Estimates, from a fitted model

# ML-estimated thermal conductivity κ [W/mK]
Cd3As0.3P1.7 2.0
IPt 16
Sc2Ru12As7 7.3
Er2In6Si3N4O12 3.2
Zn0.8Be0.2Se 5.0
CeOSbS2 0.9
Ga6Ni(GeS7)2 2.3
Li0.049WN0.931 25
CsAg5O3 0.8
Ba4Sr2Fe6Te15 0.70
Na5KSe3 2.6
Sm6NbRu2O16 1.6
NbTl3Se3.4S0.6 0.30
CeOBiSe2 0.8
Mg3HgGeO6 3.0
Cr11GeTe3Se16 1.7